Estimated by a model fitted to DFT

| compound | case | method | binding energy (positive if they attract) (Fermi level at mid-gap) [eV] |
|---|---|---|---|
| baddeleyite-type HfO2 | Be_i defect in the first coordination shell of Fe substituting for Hf | ML-HSE06 | 1.47 |